Estimates for ideal, clean interfaces

PdCoO2 (0001) (R-3m)/Ni3B (010) (Pnma) | ML-r2SCAN+rVV10 | work of separation 4.78 J m⁻²
NbB (010) (Cmcm)/K2Te (110) (Fm-3m) | ML-r2SCAN+rVV10 (remark: this method failed a lab check: work of separation) | work of separation 0.96 J m⁻²
TaMoN (001) (P4/nmm)/AgInTe2 (001) (I-42d) | ML-r2SCAN+rVV10 (remark: this method failed a lab check: work of separation) | work of separation 0.87 J m⁻²
Fm-3m Pb(100) on Amm2 KNbO3(100) | ML-r2SCAN+rVV10 (remark: this method failed a lab check: work of separation) | work of separation 0.26 J m⁻²
Ti2AlN (10-10) (P6_3/mmc)/Na (110) (Im-3m) | ML-r2SCAN+rVV10 | work of separation 0.78 J m⁻²
CuS (0001) (P6_3/mmc)/Sb (0001) (R-3m) | ML-r2SCAN+rVV10 | work of separation 0.72 J m⁻²
Tl (0001) on top of LaAlO3 (10−10) | ML-r2SCAN+rVV10 (remark: this method failed a lab check: a work of adhesion's change between two substrates) | work of separation 0.52 J m⁻²
Fm-3m PrH2(110) on P-3m1 PtSe2(0001) | ML-r2SCAN+rVV10 | work of separation 1.22 J m⁻²
Ta2B (101) (I4/mcm)/BiFeO3 (11-20) (R3c) | ML-r2SCAN+rVV10 (remark: this method failed a lab check: work of separation) | work of separation 3.85 J m⁻²
TmNiSb (100) (F-43m)/KCl (100) (Fm-3m) | ML-r2SCAN+rVV10 | work of separation 0.73 J m⁻²
C2/m Pt3Si(10-1) on Fm-3m RbCl(100) | ML-r2SCAN+rVV10 (remark: this method failed a lab check: work of separation) | work of separation 0.65 J m⁻²
MoTe2 (0001) (P6_3/mmc)/SrBiO3 (011) (P2_1/c) | ML-r2SCAN+rVV10 | work of separation 0.28 J m⁻²
P63/mmc Pt2Si3(0001) on P63/mmc BaAgP(0001) | ML-r2SCAN+rVV10 (remark: this method failed a lab check: work of separation) | work of separation 0.86 J m⁻²
Pm-3n Nb3Au(110) on I4/mcm TiSb2(101) | ML-r2SCAN+rVV10 | work of separation 3.09 J m⁻²
CuNbO3 (110) (C2/m)/WSe2 (0001) (P6_3/mmc) | ML-r2SCAN+rVV10 | work of separation 0.35 J m⁻²
Rh (110) (Fm-3m)/La2BiO2 (101) (I4/mmm) | ML-r2SCAN+rVV10 | work of separation 2.6 J m⁻²